Approximate values from a learned model for real and hypothetical materials (not calculations)

When MgNi8In3 (P4/mmm, #123) is calculated with ML-r²SCAN, the plasma energy ħω_p is 3.82 eV. When F replacing O in C5H5N2NaO4 (P-1, #2) is calculated with ML-r²SCAN+rVV10 with HSE06 band edges (remark: further charges may be stable), the donor level (+/0) above E_v is 1.42 eV. We ran ML-BEEF-vdW, on RPBE's structures on the (211) surface of ZnSc4Ag8 (P4/m) and found that its energy of adsorption E_ad of hydrogen at the BEEF-vdW level is -0.53 eV. We ran ML-r²SCAN on the neutral Sb vacancy in Ga4Sb3N (P-43m, #215) (antimony chemical potential at its upper limit) and found that its formation energy E_f is 1.50 eV. When the In0.375Ga0.625As0.3125P0.6875/MgS0.75Se0.125Te0.125 heterojunction, strained to GaAs (110) is calculated with ML-HSE06+SOC (remark: this method failed a lab check), the E_c(MgS0.75Se0.125Te0.125) - E_c(In0.375Ga0.625As0.3125P0.6875) is 0.44 eV. We ran ML-DD-RSH-CAM on O vacancy in Hg3OCl2 (P-1) (remark: further charges may be stable) and found that its donor level (+/0) above E_v is 1.26 eV. We ran ML-r²SCAN on Sr2Zn4S3O3 (R3m, #160) (temperature: 300 K) and found that its lattice contribution to thermal conductivity in the isotopically pure limit is 5.6 W/mK. When the (211) face of Rb8PdI6 (Pm-3m, #221) is calculated with an ML model of the study of adsorption in HSE06+D4 (starting from r²SCAN's structures), the E_ads of H2O (HSE06+D4) is -0.84 eV. We ran ML-r²SCAN on Pt8In (C2/m, #12) and found that its shear modulus is 61 GPa. We ran ML-r²SCAN on Ti with Fe in solid solution (800 K) and found that its grain boundary segregation free energy is -0.38 eV. When LiSi2P3 (Cmc21, #36) is calculated with ML-r²SCAN+rVV10, the estimated bandgap energy is 1.66 eV. We ran ML-r²SCAN with hybrid band edges on InP covered by amorphous Mg0.7Ga0.3O1.15 (remark: a learned potential made the glass; this method failed a lab check) and found that its E_c(Mg0.7Ga0.3O1.15) - E_c(InP) is 1.53 eV.